{"compound": "(111) monoclinic LaHfZn8Sn2IrAu3 surface", "space_group": "Cm", "method": "ML-r²SCAN", "surface energy [J/m^2]": 1.05}
{"compound": "(10-13) hexagonal NaPd3La4Tl surface", "space_group": "P6/mmm", "method": "ML-r²SCAN", "surface energy [J/m^2]": 0.76}
{"compound": "(102) orthorhombic Ni3AsSe surface", "space_group": "Pmc2_1", "method": "ML-r²SCAN", "surface energy [J/m^2]": 0.68}
{"compound": "(121) orthorhombic K3In2Se4 surface", "space_group": "Pnnm", "method": "ML-r²SCAN", "surface energy [J/m^2]": 0.26}
{"compound": "(110) orthorhombic Mg2Sn3Ge3Te3S5 surface", "space_group": "Pmn2_1", "method": "ML-r2SCAN+rVV10", "surface energy [J/m^2]": 0.39}
{"compound": "(001) orthorhombic VNiPt surface", "space_group": "Pmmn", "method": "ML-r2SCAN+rVV10", "surface energy [J/m^2]": 2.40}
{"compound": "(130) orthorhombic ScHf4N6 surface", "space_group": "Cmcm", "method": "ML-r²SCAN", "surface energy [J/m^2]": 1.66}
{"compound": "(01-12) rhombohedral Sc4ZrO surface", "space_group": "R-3m", "method": "ML-r²SCAN", "surface energy [J/m^2]": 1.35}
{"compound": "Pd4Ir11", "space_group": "P-3m1", "system": "(10-10) surface", "method": "ML-r2SCAN+rVV10", "surface energy [J/m^2]": 2.88}
{"compound": "(100) tetragonal Cu4Si surface", "space_group": "I4/m", "method": "ML-r²SCAN", "surface energy [J/m^2]": 1.60}
{"compound": "Ca4O3", "space_group": "P4/nmm", "system": "(001) surface", "method": "ML-r²SCAN", "surface energy [J/m^2]": 0.60}
{"compound": "(10-11) trigonal Y4Pt9Al24 surface", "space_group": "P3m1", "method": "ML-r²SCAN", "surface energy [J/m^2]": 1.58}
{"compound": "(001) tetragonal Zr2Cu2Al surface", "space_group": "P4mm", "method": "ML-r²SCAN", "surface energy [J/m^2]": 1.85}
{"compound": "SnTi4Po7", "space_group": "P-3m1", "system": "(10-14) surface", "method": "ML-r2SCAN+rVV10", "surface energy [J/m^2]": 0.39}
{"compound": "(21-30) hexagonal AcZnMg surface", "space_group": "P6_3mc", "method": "ML-r2SCAN+rVV10", "surface energy [J/m^2]": 0.99}
{"compound": "(110) monoclinic SrAg2Te2Rh3W surface", "space_group": "P2_1/m", "method": "ML-r²SCAN", "surface energy [J/m^2]": 0.77}
{"compound": "(10-11) hexagonal Zr2Rh3Re surface", "space_group": "P6_3/mmc", "method": "ML-r²SCAN", "surface energy [J/m^2]": 2.47}
{"compound": "(010) monoclinic La8NiRuRh2 surface", "space_group": "P2/m", "method": "ML-r²SCAN", "surface energy [J/m^2]": 0.74}
{"compound": "(110) tetragonal Y5Sc4Ga4 surface", "space_group": "I4/m", "method": "ML-GGA-PBEsol", "surface energy [J/m^2]": 1.24}
{"compound": "(10-10) hexagonal Ta8Ga2C5N surface", "space_group": "P6_3/mmc", "method": "ML-GGA-PBEsol", "surface energy [J/m^2]": 2.30}
{"compound": "(100) tetragonal Mg30NbCoO32 surface", "space_group": "P4/mmm", "method": "ML-r2SCAN+U", "surface energy [J/m^2]": 1.10}
{"compound": "Mg3Te2Se", "space_group": "Cc", "system": "(201) surface", "method": "ML-r2SCAN+rVV10", "surface energy [J/m^2]": 0.54}
{"compound": "Cs3Gd3Hg3Sb2Se11", "space_group": "P-1", "system": "(001) surface", "method": "ML-r2SCAN+rVV10", "surface energy [J/m^2]": 0.28}
{"compound": "(010) monoclinic Y2IrGa3 surface", "space_group": "Cm", "method": "ML-r²SCAN", "surface energy [J/m^2]": 1.43}